Compound  Symmetry  Method  Cohesive energy including spin-orbit coupling [eV per atom]
Y2MnRu3  R-3m, rhombohedral  ML-r2SCAN meta-GGA  5.25